Estimates, from a fitted model

For each compound: ML-estimated band gap [electronvolts]; ML-estimated modulus of compression [GPa]
Cs₂SmB₇S₁₃: 2.94 19.3
Pr₀.₀₅Gd₀.₉₅AlO₃: 7.07 198
CuInS₀.₆₁Se₁.₃₉: 1.10 60
Sr₃Se₃BrO₈: 4.32 48.7
Bi4MgTe7: 0.29 38.5
K₂TaCuO₄: 2.98 46.4
ZnCd₂O₄: 2.20 129
RbYTe₃O₈: 3.51 36.0